compound; space group; case; method; remark; result
monolayer TiS3 on PtTe; -; -; ML-r2SCAN+rVV10 with HSE06 band edges; this method failed a lab check; electron injection barrier 0.4 eV
crystalline PtZn in contact with HfO2, with 2 interfacial O atoms per nm²; -; -; ML-r²SCAN; "a learned potential made the glass; this method failed a lab check"; eWF 5.1 eV
4H-SiC covered by SnMgO3; -; -; ML-r2SCAN with hybrid band edges; "a learned potential made the glass; this method failed a lab check"; CBO (insulator relative to the semiconductor) -1.4 eV
(001) CrSi23O48 surface; C2, #5; from the bulk band edges; ML-HSE06; -; ionization potential (IP) 8.9 eV
CaSr2Zn4Al; R-3m; -; ML-r²SCAN; -; estimated VBM–CBM gap 0.0 eV
BaCa2MgV4O14; Aea2, #41; -; ML-r²SCAN; -; electronic part of the relative permittivity at the r²SCAN level 3.5
Cu2HgZn3Al2O8; Pnma, #62; -; ML-HSE06; -; estimated VBM–CBM gap 1.9 eV
Ca23PdZr4O32; Cmmm, #65; -; ML-r²SCAN; -; ε_s 14